Estimates, from a fitted model

Columns: ML-estimated formation enthalpy [eV/atom]; ML-estimated modulus of elasticity [GPa]
orthorhombic ErISe (Pnma): -1.9, 36
Ga3Y: -0.59, 100
MnO8W2: -2.1, 110
MgBaB2O5 (P21/c): -3.0, 78
ORb7: -0.40, 3.2
rhombohedral AgO2Y (R-3m): -2.5, 90
Os2Sr: 0.13, 130
K7PS6: -1.3, 22
OW2: -0.60, 290
Cs2O3Tb: -2.5, 52
F2Na: -1.9, 36
FH4O4Sb: -1.3, 53
BiPt3: -0.13, 120
Se3Tl2: -0.23, 24
Cl3N: 0.09, 11
Ag12Sb4S13: -0.21, 18
FeTbTe3: -0.8, 60
ZrZn5 (P6/mmm): -0.29, 150
O6Tm2W: -3.3, 200
As2Cu: -0.07, 100
O6Tb2W: -3.3, 180
Ga2SiO5: -2.6, 200
EuMn2: -0.05, 74
Rb2ReBr6: -1.2, 18